Calculated results with some random noise added

approximate HSE06 hybrid DFT gives a silicon substitutional on gallium neighboring a nitrogen substitutional on oxygen in InGaZnO4 in P2/m, No. 10 (ordered arrangement of the alloy atoms) a binding energy of the complex (positive = bound) for N_O⁻¹ + Si_Ga⁺¹ -> (N_O-Si_Ga)⁰ of 0.59 eV.
approximate HSE06 hybrid DFT gives an interstitial fluorine atom neighboring a nitrogen substitutional on oxygen in bixbyite In2O3 in Ia-3, No. 206 (remark: N_O–F_i(+3) can rearrange into a lower defect; N_O–F_i(+3) is lower with its parts further apart; N_O–F_i(+1) can rearrange into a lower defect; the host may rearrange around N_O–F_i(+1); N_O–F_i can rearrange into a lower defect) a transition level ε(+3/+1) measured from the VBM of 1.45 eV.
approximate HSE06 hybrid DFT gives P on C's site next to P on C's site in C in Fd-3m (remark: P_C–P_C(0) has rearranged away from the named sites; the host may rearrange around P_C–P_C(0)) a transition level ε(+2/0) measured from the VBM of 2.23 eV.
approximate HSE06 hybrid DFT gives a zinc substitutional on gallium neighboring an indium substitutional on gallium in monoclinic Ga2O3 a transition level ε(+1/0) measured from the VBM of 0.43 eV.
approximate HSE06 hybrid DFT predicts that an interstitial hydrogen atom neighboring a substitutional silver dopant in diamond cubic Si in Fd-3m, No. 227 (remark: at or just beyond a band edge in HSE06) has a transition level ε(+2/+1) measured from the VBM of -0.1 eV.
approximate HSE06 hybrid DFT gives a zirconium substitutional on hafnium neighboring a lanthanum substitutional on hafnium in m-HfO2 a transition level ε(0/-1) measured from the VBM of 0.56 eV.
approximate HSE06 hybrid DFT gives Be on B's site next to C on B's site in h-BN in P63/mmc a binding energy of the complex (positive = bound) for neutral defects of 4.75 eV.
approximate HSE06 hybrid DFT gives a nitrogen substitutional on oxygen neighboring a fluorine substitutional on oxygen in zircon (ZrSiO4) (remark: F_O–N_O(+5) may not be converged; the host may rearrange around F_O–N_O(+5); the host may rearrange around N_O(+4)) a binding energy of the complex (positive = bound) for F_O⁺¹ + N_O⁺⁴ -> (F_O-N_O)⁺⁵ of -0.66 eV.
approximate HSE06 hybrid DFT gives the oxygen self-interstitial neighboring a niobium substitutional on zirconium in monoclinic ZrO2 (remark: Nb_Zr–O_i(-3) is lower with its parts further apart; the host may rearrange around Nb_Zr–O_i(-3)) a transition level ε(-2/-3) measured from the VBM of 4.94 eV.
approximate HSE06 hybrid DFT gives Ti on Mo's site next to a vacancy of S in 2H-MoS2 in P63/mmc a binding energy of the complex (positive = bound) for Ti_Mo⁰ + V_S⁰ -> (Ti_Mo-V_S)⁰ of 0.43 eV.
approximate r2SCAN meta-GGA predicts that the chlorine–vacancy pair moving on the oxygen sublattice in corundum Al2O3 (+3 charge state) has an E_mig for 3D diffusion of 2.32 eV.
approximate HSE06 hybrid DFT predicts that N on O's site next to Sn on Si's site in alpha-quartz SiO2 in P3221 (remark: the host may rearrange around N_O–Sn_Si(+2)) has a transition level ε(+2/+1) measured from the VBM of 0.79 eV.
approximate HSE06 hybrid DFT gives the oxygen–vacancy pair moving on the nitrogen sublattice in wurtzite AlN (+2 charge state) (remark: The guest and the vacancy have formal charges of one sign, so they may repel, and be kept together only by the definition) a 2D migration barrier in the (0 0 1) plane of 5 eV.
approximate HSE06 hybrid DFT predicts that an interstitial nitrogen atom neighboring an arsenic substitutional on silicon in 4H-SiC has a transition level ε(+1/0) measured from the VBM of 1.72 eV.
approximate HSE06 hybrid DFT gives an interstitial fluorine atom neighboring a silicon substitutional on gallium in wurtzite GaN in P6_3mc, No. 186 (remark: F_i can rearrange into a lower defect) a binding energy of the complex (positive = bound) for neutral defects of 3.25 eV.
approximate HSE06 hybrid DFT gives Nb on Ti's site next to interstitial H in tetragonal SrTiO3 in I4/mcm (remark: sensitive to the host's soft mode; the perfect host can distort, which the reference lacks) a binding energy of the complex (positive = bound) for Nb_Ti⁺¹ + H_i⁺¹ -> (Nb_Ti-H_i)⁺² of -0.17 eV.
approximate HSE06 hybrid DFT gives a magnesium substitutional on scandium neighboring a fluorine substitutional on oxygen in cubic Sc2O3 in Ia-3, No. 206 a binding energy of the complex (positive = bound) for F_O⁺¹ + Mg_Sc⁻¹ -> (F_O-Mg_Sc)⁰ of 0.07 eV.
approximate HSE06 hybrid DFT gives a lanthanum substitutional on zirconium neighboring an aluminum substitutional on zirconium in ordered Hf0.5Zr0.5O2 in Pc, No. 7 (ordered arrangement of the alloy atoms) (remark: the host may rearrange around Al_Zr–La_Zr(0)) a binding energy of the complex (positive = bound) for neutral defects of 1.8 eV.
approximate HSE06 hybrid DFT gives a zinc substitutional on gallium neighboring a boron substitutional on gallium in zinc blende GaAs in F-43m, No. 216 a binding energy of the complex (positive = bound) for neutral defects of 0.34 eV.
approximate HSE06 hybrid DFT predicts that silicon on the hafnium site neighboring a phosphorus substitutional on silicon in HfSiO4 in I4_1/amd, No. 141 has a transition level ε(0/-1) measured from the VBM of 5.01 eV.
approximate HSE06 hybrid DFT predicts that an interstitial hydrogen atom neighboring a germanium substitutional on lanthanum in hexagonal La2O3 in P-3m1, No. 164 (remark: some electrons of Ge_La–H_i(-3) may be the host's own; the host may rearrange around Ge_La–H_i(-3)) has a binding energy of the complex (positive = bound) for Ge_La⁻² + H_i⁻¹ -> (Ge_La-H_i)⁻³ of -0.37 eV.
approximate HSE06 hybrid DFT gives zinc diffusing interstitially in wurtzite BeO (neutral) a 2D migration barrier in the (0 0 1) plane of 1.74 eV.
approximate HSE06 hybrid DFT gives oxygen on the nitrogen site neighboring a carbon substitutional on nitrogen in sinoite (Si2N2O) (remark: C_N–O_N(0) has rearranged away from the named sites) a binding energy of the complex (positive = bound) for neutral defects of 3.27 eV.
approximate r2SCAN meta-GGA gives cobalt diffusing interstitially in cuprite Cu2O (+1 charge state, unpaired electrons: 2) (remark: The search reached its limit of time before it had tried every likely hop, so a lower path is likelier than usual) an E_mig for 3D diffusion of 1.19 eV.
approximate HSE06 hybrid DFT predicts that an arsenic substitutional on tellurium neighboring an arsenic substitutional on tellurium in zinc blende CdTe in F-43m, No. 216 (remark: a lower state of As_Te–As_Te(+1) may be missing) has a transition level ε(+2/+1) measured down from the CBM of 1.14 eV.
approximate HSE06 hybrid DFT gives a titanium substitutional on silicon neighboring silicon on the nitrogen site in β-Si3N4 a binding energy of the complex (positive = bound) for Si_N⁻¹ + Ti_Si⁻¹ -> (Si_N-Ti_Si)⁻² of 0.02 eV.
approximate r2SCAN meta-GGA gives Te migration by the vacancy mechanism in InGaAs2 in P-4m2 (ordered zinc-blende, on As's site, paired with a vacancy of As, charge +2) (remark: The guest and the vacancy have formal charges of one sign, so they may repel, and be kept together only by the definition; In r2SCAN, at the highest saddle, a mostly filled level lies 0.22 eV above the host's conduction edge, so with that method's gap the defect may not hold this charge there) a 2D migration barrier in the (0 0 1) plane of 2.45 eV.
approximate HSE06 hybrid DFT predicts that Ga on Ge's site next to Sn on Ge's site in diamond-cubic Ge in Fd-3m has a binding energy of the complex (positive = bound) for neutral defects of -0.22 eV.
approximate HSE06 hybrid DFT predicts that an indium vacancy neighboring a carbon substitutional on phosphorus in zinc blende InP in F-43m, No. 216 (remark: C_P–v_In(+1) can rearrange into a lower defect; C_P–v_In(0) can rearrange into a lower defect; C_P–v_In can rearrange into a lower defect) has a transition level ε(+1/0) measured from the VBM of 0.75 eV.
approximate r2SCAN meta-GGA gives the nickel–vacancy pair moving on the silver sublattice in fcc Ag an E_mig for 3D diffusion of 1 eV.
approximate r2SCAN meta-GGA predicts that F migration by the interstitial mechanism in BAs in F-43m (zinc-blende, charge +1) (remark: At the lowest form or the saddle a carrier is only weakly bound, and spreads over much of the supercell; The program warned of excitonic_instability at the lowest form or on the highest hop, so an electronic state may not be the lowest) has an E_mig for 3D diffusion of 1.99 eV.
approximate HSE06 hybrid DFT gives an interstitial hydrogen atom neighboring a germanium substitutional on yttrium in cubic Y2O3 a transition level ε(0/-2) measured down from the CBM of 1.63 eV.